Crystal & Theory & Remark & Effective work function [eV] \\
\hline
Hf$_3$Pt on top of a-ZrO$_2$, with 4.5 O/nm² at the interface & ML-DFT (r2SCAN) & a learned potential made the glass; this method failed a lab check & 3.58 \\
Re$_3$La on top of a-ZrO$_2$ & ML-DFT (r2SCAN) & a learned potential made the glass; this method failed a lab check & 3.58 \\
crystalline SbN on top of a-Al$_2$O$_3$ & ML-DFT (r2SCAN) & a learned potential made the glass; this method failed a lab check & 4.16 \\
crystalline W$_3$TaN$_4$ on top of a-HfO$_2$ & ML-DFT (r2SCAN) & a learned potential made the glass; this method failed a lab check & 4.75 \\
crystalline Ti3Cd on amorphous ZrO2 & ML-DFT (r2SCAN) & a learned potential made the glass; this method failed a lab check & 3.62 \\
PbTi on amorphous HfSiO4 & ML-DFT (r2SCAN) & a learned potential made the glass; this method failed a lab check & 4.24 \\
Ta$_3$Ca on top of a-ZrO$_2$ & ML-DFT (r2SCAN) & a learned potential made the glass; this method failed a lab check & 3.55 \\
GaIr on amorphous HfSiO4 & ML-DFT (r2SCAN) & a learned potential made the glass; this method failed a lab check & 4.44 \\
crystalline Ni$_3$Al on top of a-ZrO$_2$ & ML-DFT (r2SCAN) & a learned potential made the glass; this method failed a lab check & 4.25 \\
largely disordered AgCo on top of a-Al$_2$O$_3$, with 7 O/nm² at the interface & ML-DFT (r2SCAN) & a learned potential made the glass; this method failed a lab check & 5.81 \\
crystalline ZrC on top of a-HfSiO$_4$ & ML-DFT (r2SCAN) & a learned potential made the glass; this method failed a lab check & 4.57 \\
crystalline Mo$_3$Ru on top of a-HfO$_2$ & ML-DFT (r2SCAN) & a learned potential made the glass; this method failed a lab check & 4.09 \\
crystalline Al$_3$Au on top of a-Al$_2$O$_3$ & ML-DFT (r2SCAN) & a learned potential made the glass; this method failed a lab check & 3.65 \\
Hf3Be on amorphous Al2O3 & ML-DFT (r2SCAN) & a learned potential made the glass; this method failed a lab check & 3.66 \\
Si$_3$Tc on top of a-SiO$_2$ & ML-DFT (r2SCAN) & a learned potential made the glass; this method failed a lab check & 4.28 \\
CaTi on top of a-HfO$_2$, with 7 O/nm² at the interface & ML-DFT (r2SCAN) & a learned potential made the glass; this method failed a lab check & 3.29 \\
AlMo on top of a-ZrO$_2$, with 4.5 O/nm² at the interface & ML-DFT (r2SCAN) & a learned potential made the glass; this method failed a lab check & 3.87 \\
W$_3$Ti on top of a-HfO$_2$, with 4.5 O/nm² at the interface & ML-DFT (r2SCAN) & a learned potential made the glass; this method failed a lab check & 4.02 \\
Ta3Si on amorphous ZrO2 & ML-DFT (r2SCAN) & a learned potential made the glass; this method failed a lab check & 3.98 \\
crystalline YIrN$_2$ on top of a-HfO$_2$, with 4.5 O/nm² at the interface & ML-DFT (r2SCAN) & a learned potential made the glass; this method failed a lab check & 4.43 \\
GaLa on top of a-SiO$_2$ & ML-DFT (r2SCAN) & a learned potential made the glass; this method failed a lab check & 3.06 \\
largely disordered Al3Pt on amorphous ZrO2 & ML-DFT (r2SCAN) & a learned potential made the glass; this method failed a lab check & 3.60 \\
crystalline Au$_3$Tl on top of a-ZrO$_2$ & ML-DFT (r2SCAN) & a learned potential made the glass; this method failed a lab check & 4.58 \\
largely disordered IrSr on top of a-ZrO$_2$, with 2 O/nm² at the interface & ML-DFT (r2SCAN) & a learned potential made the glass; this method failed a lab check & 3.50 \\
Ru$_3$Fe on top of a-ZrO$_2$ & ML-DFT (r2SCAN) & a learned potential made the glass; this method failed a lab check & 4.47 \\
V$_3$Pt on top of a-Al$_2$O$_3$ & ML-DFT (r2SCAN) & a learned potential made the glass; this method failed a lab check & 4.19 \\
Nb$_3$V on top of a-HfO$_2$ & ML-DFT (r2SCAN) & a learned potential made the glass; this method failed a lab check & 3.73 \\
Ta$_3$Cu on top of a-HfSiO$_4$ & ML-DFT (r2SCAN) & a learned potential made the glass; this method failed a lab check & 4.16 \\
Ni$_3$Cu on top of a-SiO$_2$ & ML-DFT (r2SCAN) & a learned potential made the glass; this method failed a lab check & 4.27 \\
crystalline Ni3Ir on amorphous ZrO2 with 7 O/nm² between them & ML-DFT (r2SCAN) & a learned potential made the glass; this method failed a lab check & 5.66 \\
La$_3$Pt on top of a-SiO$_2$ & ML-DFT (r2SCAN) & a learned potential made the glass; this method failed a lab check & 3.08 \\
LaNi on top of a-HfO$_2$ & ML-DFT (r2SCAN) & a learned potential made the glass; this method failed a lab check & 3.33 \\